Q: What does ML-r2SCAN meta-GGA give for Sr12MgAg6 in Im-3?
A: The longitudinal speed of sound is 2.8 km s⁻¹.

Task: estimate the ML-r2SCAN meta-GGA result for InScMgRu in R3m.
Answer: longitudinal speed of sound 4.6 km s⁻¹

Task: estimate the ML-r2SCAN meta-GGA result for orthorhombic Y3Ag2Al9 in Immm, No. 71.
Answer: longitudinal speed of sound 6.0 km s⁻¹

Q: What does ML-r2SCAN meta-GGA give for tetragonal PtRuCo2Ir2Zn2 in P-4m2, No. 115?
A: The longitudinal speed of sound is 4.9 km s⁻¹.